# ML estimates for real and hypothetical materials (not calculations)

We ran ML-DFT-r2SCAN on scandium vanadium arsenide (Sc2V3As) (space group P63/mmc, #194) and found that its plasma frequency is 2.0 eV.
When Ga2Sn3BiPd12 intermetallic (space group Pnma, #62) is calculated with ML-DFT-r2SCAN, the plasma frequency is 3.3 eV.
We ran ML-DFT-r2SCAN on HfScRh4Zn2 intermetallic (space group P4/mmm, #123) and found that its plasma frequency is 4.0 eV.
We ran ML-DFT-r2SCAN on calcium magnesium oxide (Ca5Mg2O) (space group Pbam, #55) and found that its plasma frequency is 3.0 eV.
We ran ML-DFT-r2SCAN on MoIr3 intermetallic (space group P-6m2, #187) and found that its plasma frequency is 6.8 eV.
When NbVRh10 intermetallic (space group P321, #150) is calculated with ML-DFT-r2SCAN, the plasma frequency is 4.9 eV.
We ran ML-DFT-r2SCAN on MnCo6Rh (space group Amm2) and found that its plasma frequency is 5.5 eV.
We ran ML-r2SCAN+rVV10 on La2CdIn3Bi6 intermetallic (space group Cmce, #64) and found that its plasma frequency is 3.5 eV.
We ran ML-DFT-r2SCAN on YFeRh4Al2 (space group P4/mmm) and found that its plasma frequency is 2.8 eV.
We ran ML-DFT-r2SCAN on NiTiN2 (space group I-42d) and found that its plasma frequency is 2.0 eV.
When La5Sc6Co9Rh5 intermetallic (space group I4/mmm, #139) is calculated with ML-DFT-r2SCAN, the plasma frequency is 2.1 eV.
We ran ML-DFT-r2SCAN on titanium niobium silicide (Ti2NbSi) (space group P-1, #2) and found that its plasma frequency is 2.5 eV.
We ran ML-r2SCAN+rVV10 on La7SbAs5 (space group Cmcm, #63) and found that its plasma frequency is 1.8 eV.
We ran ML-DFT-r2SCAN on FeNbAg6 (space group C2/m) and found that its plasma frequency is 3.5 eV.
We ran ML-DFT-r2SCAN on Y3Ni6Cu2 intermetallic (space group C2221, #20) and found that its plasma frequency is 2.5 eV.
We ran ML-DFT-r2SCAN on Ni15AlSn4 intermetallic (space group P4/mmm, #123) and found that its plasma frequency is 1.9 eV.
We ran ML-DFT-r2SCAN on lanthanum gallium silicide (La2Ga2Si) (space group C2/m, #12) and found that its plasma frequency is 2.5 eV.
When Ba16TbGe2Au10 (space group P-6, #174) is calculated with ML-DFT-r2SCAN, the plasma frequency is 1.3 eV.
We ran ML-DFT-r2SCAN on aluminum silicide (Al4Si3) (space group R3, #146) and found that its plasma frequency is 2.3 eV.
When Ti5Ru6As (space group Immm) is calculated with ML-DFT-r2SCAN, the plasma frequency is 2.8 eV.
We ran ML-DFT-r2SCAN on yttrium nickel phosphide (Y2Ni4P3) (space group I-4m2, #119) and found that its plasma frequency is 2.8 eV.
When MnFe6Al intermetallic (space group Cmmm, #65) is calculated with ML-DFT-r2SCAN, the plasma frequency is 4.2 eV.
We ran ML-r2SCAN+rVV10 on cesium sodium chloride (Cs6Na3Cl2) (space group P4/mbm, #127) and found that its plasma frequency is 1.8 eV.
When YCu6Zn6 (space group Immm) is calculated with ML-DFT-r2SCAN, the plasma frequency is 5.1 eV.